Learned estimates of DFT results for possibly hypothetical materials (not simulated directly).

ML-DFT-r2SCAN predicts that Sr2Mo3As3 (P-6m2) has a plasma frequency of 1.79 eV. ML-DFT-r2SCAN predicts that the Zr-Nb-Al compound Zr4NbAl3 (#123) has a plasma frequency of 3.17 eV. ML-DFT-r2SCAN predicts that Y2Rh3CuGe4 (I4/mmm) has a plasma frequency of 4.31 eV. ML-DFT-r2SCAN gives Sr4ThCd8As2P8 (#25) a plasma frequency of 1.34 eV. ML-DFT-r2SCAN predicts that Hf5Bi (Cmmm) has a plasma frequency of 3.01 eV. ML-DFT-r2SCAN gives Ca2Rh12Sb7 (calcium rhodium antimonide) (#174) a plasma frequency of 1.97 eV. ML-r²SCAN+rVV10 predicts that Li2CuNiP2 (lithium copper nickel phosphide) (#187) has a plasma frequency of 4.97 eV. ML-DFT-r2SCAN gives ScZr2Fe4Ge4 (scandium zirconium iron germanide) (#71) a plasma frequency of 1.73 eV. ML-DFT-r2SCAN gives WMoMn2P4 (P-6m2) a plasma frequency of 2.83 eV. ML-DFT-r2SCAN predicts that the Rh-Zn-Sn compound Rh4Zn3Sn (#166) has a plasma frequency of 5.46 eV. ML-DFT-r2SCAN predicts that Mn5Te2Mo2P8Pd8W2 (Cmmm) has a plasma frequency of 2.01 eV. ML-DFT-r2SCAN predicts that CaMgN4 (calcium magnesium nitride) (#5) has a plasma frequency of 2.55 eV. ML-r²SCAN+rVV10 predicts that Pd5In2Ga (Pbam) has a plasma frequency of 4.41 eV. ML-DFT-r2SCAN predicts that ordered SrGa0.8Al0.2 (#123) has a plasma frequency of 5.09 eV. ML-r²SCAN+rVV10 gives Sc6As2PS3 (C2/m) a plasma frequency of 4.33 eV. ML-DFT-r2SCAN predicts that the Ti-Fe-Ga compound TiFeGa (#65) has a plasma frequency of 3.57 eV. ML-DFT-r2SCAN predicts that the Rh-Zn-In compound Rh3Zn2In (#123) has a plasma frequency of 5.80 eV. ML-DFT-r2SCAN predicts that the Pr-Sc-Ga compound PrScGa (#139) has a plasma frequency of 2.20 eV. ML-r²SCAN+rVV10 gives La2YScBi6Sb (#123) a plasma frequency of 5.08 eV. ML-DFT-r2SCAN gives Ta4NiAl (P4/mcc) a plasma frequency of 2.73 eV. ML-DFT-r2SCAN gives the V-Fe-Pt compound V2FePt6 (#189) a plasma frequency of 3.07 eV. ML-DFT-r2SCAN gives Fe2Co2Bi9Ru4Rh (#74) a plasma frequency of 2.25 eV. ML-r²SCAN+rVV10 gives Cs2IrI2Br4 (#139) a plasma frequency of 1.31 eV. ML-DFT-r2SCAN predicts that Y3Rh2Ge (yttrium rhodium germanide) (#11) has a plasma frequency of 2.47 eV.